# Estimates from a network trained on simulations for known or invented materials (not simulated directly)

Crystal	Space group	Theory	Shear modulus [GPa]
sodium silver sulfide (Na2Ag4S3)	C2/m, no. 12	ML-r²SCAN+rVV10	15
Ru-Ca-Bi compound Ru5CaBi4	C2/m, no. 12	ML-r²SCAN+rVV10	32
lanthanum dysprosium selenide (La3DySe6)	R-3, no. 148	ML-r²SCAN+rVV10	15
titanium iron antimonide (Ti3Fe4Sb4)	I-42m, no. 121	ML-DFT (r2SCAN)	55
ZnGaRhO4	Imma	ML-DFT (r2SCAN)	75
Na6ZrIr2F18	P1	ML-DFT (r2SCAN)	17
IrCoPt2	R3m	ML-DFT (r2SCAN)	111
Sb2O2(C2O5)(CO3)2	Pc	ML-DFT (r2SCAN)	25
LaZrO2N	Pc	ML-DFT (r2SCAN)	85
Zr-Ni-Ru-Zn compound ZrNiRuZn	Pmmm, no. 47	ML-DFT (r2SCAN)	74
Al6Ba6LaO18Y	R-3, no. 148	ML-DFT (r2SCAN)	46
hafnium titanium antimonide (HfTi2Sb)	Cmcm, no. 63	ML-DFT (r2SCAN)	53
Ca-Mg compound Ca3Mg5	Cmmm, no. 65	ML-DFT (r2SCAN)	15
Ca3B2N4	Pnnm	ML-DFT (r2SCAN)	38
vanadium ruthenium phosphide (V5Ru6P)	Immm, no. 71	ML-DFT (r2SCAN)	118
Co2FeO6Sb	R3, no. 146	ML-r²SCAN+U	77